These calculated values have been blurred a little, so none is exact

Crystal, Space group, System, Theory, Remark, Result
hcp Ti, -, interstitial B atom, approximate r2SCAN, -, migration barrier (within the (0 0 1) plane) 1.33 eV
Al2O3, -, "H atom at an interstitial site in charge state -1, θ-phase", approximate HSE06, -, migration barrier (along [0 1 0]) 1.13 eV
BN, F-43m, "mobile interstitial Zr in charge state +2, zinc-blende", approximate HSE06, -, migration barrier (in all three dimensions) 3.43 eV
bixbyite In2O3, -, "interstitial Cu atoms [+2], unpaired electrons: 1", approximate r2SCAN, -, migration barrier (in all three dimensions) 0.35 eV
zinc-blende AlAs, -, "mobile interstitial Ge, q = 0", approximate HSE06, -, migration barrier (in all three dimensions) 1.16 eV
polar orthorhombic HfO2, -, P_i in charge state +5, approximate HSE06, -, diffusion barrier (along [0 0 1]) 1.69 eV
silicon, -, interstitial Li atoms in the +1 charge state, approximate HSE06, -, diffusion barrier (in all three dimensions) 0.43 eV
InP, F-43m, "migration of interstitial chlorine, zinc-blende, charge -1", approximate HSE06, -, migration barrier (in all three dimensions) 0.91 eV
wurtzite GaN, -, Cl on interstitial sites in the -1 charge state, approximate r2SCAN, -, activation energy for migration (within the (0 0 1) plane) 1.49 eV
GaSb, -, "Sc on Ga moving with a neighbouring V_Ga with charge -3, zinc-blende", approximate r2SCAN, -, migration barrier (in all three dimensions) 1.82 eV
SiC, -, "Ge_Si–V_Si pair, q = -2, 4H, unpaired electrons: 2", approximate r2SCAN, -, long-range migration barrier (within the (0 0 1) plane) 3.01 eV
CdTe, -, "interstitial Ta atoms in charge state +2, zinc-blende, unpaired electrons: 3", approximate r2SCAN, "The search reached its limit of time before it had tried every likely hop, so a lower path is likelier than usual; If the spin changes on the way, to 1 unpaired electrons, the barrier in r2SCAN could be as low as 0.87 eV", migration barrier (in all three dimensions) 0.51 eV
SiGe, F-43m, "vanadium migration by the interstitial mechanism, ordered zinc-blende, charge 0, unpaired electrons: 1", approximate HSE06, "If the spin changes on the way, to 5 unpaired electrons, the barrier in r2SCAN could be as low as 0.89 eV; If the spin changes on the way, to 5 unpaired electrons, the barrier in HSE06 could be as low as 0.68 eV; If the spin changes on the way, to 3 unpaired electrons, the barrier in r2SCAN could be as low as 1.07 eV; If the spin changes on the way, to 3 unpaired electrons, the barrier in HSE06 could be as low as 0.86 eV", 3D migration energy barrier E_m 1.02 eV
ZrO2, -, "F(O) diffusing via V(O) in charge state +1, monoclinic", approximate HSE06, -, migration energy (within the (1 0 0) plane) 2.64 eV